Machine-learning estimates, not calculations

Fm-3m Co2FeAl(100) on P63/mmc VP(10-10)
functional: surrogate r²SCAN+rVV10
work of separation: 4.01 J/m²

Ta3Al2C(100)/VNi3(001)
functional: surrogate r²SCAN+rVV10
work of separation: 4.92 J/m²

Im-3m Li(110) on Fd-3m C(110)
functional: surrogate r²SCAN+rVV10
remark: this method failed a lab check: work of separation
work of separation: 2.48 J/m²

hexagonal cobalt(0001)/tantalum hemicarbide (01-11)
functional: surrogate r²SCAN+rVV10
work of separation: 4.15 J/m²

PdP2O6(010)/neodymium oxychloride (001)
functional: surrogate r²SCAN+rVV10
work of separation: 0.5 J/m²

dysprosium(10-10)/ruthenium aluminide (110)
functional: surrogate r²SCAN+rVV10
work of separation: 3.39 J/m²

P42/mnm RuO2(100) on Fm-3m Cu(111)
functional: surrogate r²SCAN+rVV10
work of separation: 2.03 J/m²

tetragonal germanium dioxide (100)/Cu2CdGeTe4(110)
functional: surrogate r²SCAN+rVV10
work of separation: 0.48 J/m²

NaScO2(10-14)/hexagonal cadmium selenide (11-20)
functional: surrogate r²SCAN+rVV10
work of separation: 0.34 J/m²

LiZn(111)/Nb3Te4(10-10)
functional: surrogate r²SCAN+rVV10
work of separation: 1.22 J/m²

Fm-3m LaMg3(110) on Fm-3m VH2(110)
functional: surrogate r²SCAN+rVV10
work of separation: 2.35 J/m²

niobium arsenide (103)/indium monotelluride (111)
functional: surrogate r²SCAN+rVV10
work of separation: 1.17 J/m²